Neural-network predictions.

| Formula | Symmetry | Method | Remark | Predicted energy gap including spin-orbit interaction [eV] |
|---|---|---|---|---|
| Nd2AgTe3Cl | P2_1/m | ML-hybrid DFT (HSE06) | 4f levels left out | 0.75 |